Estimated by a model fitted to DFT

With ML-HSE06, we obtain for a V(O)-N(i) pair in o-HfO2 in Pca21, No. 29 (remark: shallow levels aren't counted) a trap level E_t − E_v (+4/+3) of 1.32 eV.

With surrogate HSE06, we obtain for a P(O)-Y(Al) pair in α-Al2O3 in R-3c, No. 167 an E_b for neutral defects (energy released on pairing) of 0.22 eV.

Calculations on a C(Si)-La(Si) pair in 4H-SiC with ML-predicted HSE06 yield an E_b for (C(Si)-La(Si))^{0} from C(Si)^{0} + La(Si)^{0} (energy released on pairing) of 1.2 eV.

Calculations on an Ag(Si)-Sn(Si) pair in diamond cubic Si with ML-predicted HSE06 yield an E_b for (Ag(Si)-Sn(Si))^{+1} from Ag(Si)^{+1} + Sn(Si)^{0} (energy released on pairing) of 0.34 eV.